About these data: all values are estimated by a machine-learned model of the named method and are neither calculated nor measured. Some random noise has been added.

The table lists the estimated r2SCAN solute segregation energy (energy with the dopant at its preferred interface site less that with it in the semiconductor) for substitutional In on the Si site at the boundary between Si(111) and a film of ErBi (remark: an idealized interface) as -1.3 eV.
Next is an interface between PtGe and Si(111) containing Cl at an interstitial site (remark: an idealized interface), where estimated r2SCAN puts the dopant segregation energy (positive if the dopant prefers the semiconductor interior to every interface site) at about -2.43 eV.
For Y substituting for Si paired with Se occupying one C site at nearest-neighbour distance in 4H-SiC, the estimated HSE06 binding energy (drop in energy from two distant neutral defects to one neutral pair) is 2.5 eV.
Within estimated r2SCAN+rVV10, the film-substrate work of separation (including relaxation, with the impurity remaining on the surface where it is more stable) for In(101) in contact with lithium niobate-type LiNbO3(11-20) across an interface containing F at a coverage of 1/4 ML (remark: this method failed a lab check: a work of adhesion's change between two substrates) comes to about 0.9 J/m2.
For a single F atom replacing As immediately neighbouring a single Pd interstitial in In0.5Ga0.5As, with In and Ga in alternate (001) planes (the real alloy is mostly random) (remark: all defects neutral), the estimated HSE06 defect-defect binding energy is 2.00 eV.
The estimated HSE06 prediction for the defect-pair binding energy of Cr occupying one Zr site next to the O vacancy in zircon, ZrSiO4 (remark: all defects neutral) is 3.7 eV.
The estimated r2SCAN+rVV10 prediction for the work of separation (relaxed, with the impurity staying on whichever surface gives the lower energy) of FeSi-type CoSi(110) covered first with S at 0.56 monolayer coverage and then with CuZn(110) (remark: this method has passed no lab check, and failed one on pairs that react) is about 1.5 J/m2.
Estimated r2SCAN relaxed separation work (lower of the values for leaving the impurity on the film or on the substrate) for O-ended delafossite-type PdCoO2(0001) coated with Rh(111), with 10.4 atoms of S per square nanometre at the boundary (remark: not checked against measurements): 0.15 J/m2.
Estimated binding energy (neutral pair relative to its separate neutral parts, positive if bound) for the Ti_i defect with Ga occupying one Ca site as its nearest neighbour in fluorite CaF2 (estimated HSE06): 1.60 eV.
Estimated r2SCAN segregation energy (final minus initial energy as the dopant leaves the semiconductor interior for the best interface site) for one Cl atom in an interstitial position at the plane of contact between amorphous B0.9Hf0.1O1.55 and Si(001) (remark: an idealized interface; a learned potential made the glass): -4.3 eV.
The estimated HSE06 value of the pair binding energy (energy of the isolated neutral defects minus that of the neutral pair) for the In-on-Ge substitution directly beside the Li interstitial in SiGe, ordered as zinc blende (the real alloy is random) is 1.4 eV.
The estimated r2SCAN number for the best-site segregation energy (interface minus semiconductor interior) of the Mn_i defect at the Si(001) face beneath a layer of YCu5 (remark: an idealized interface) is -1.7 eV.
This section concerns the interface between In(101) and SrMoO3(110) (cubic perovskite structure) containing an amount of S equivalent to 0.75 ML (remark: this method has passed no lab check, and failed one on pairs that react), whose separation energy per unit area (after relaxation, impurity kept on the side that minimizes the energy) in estimated r2SCAN+rVV10 is about 1.2 J/m2.
Estimated HSE06 predicts the pair binding energy for a single Bi atom replacing O and substitutional Ru on the Ce site on neighbouring sites in CeO2 (Fm-3m) (remark: all defects neutral) to be about 4.5 eV.
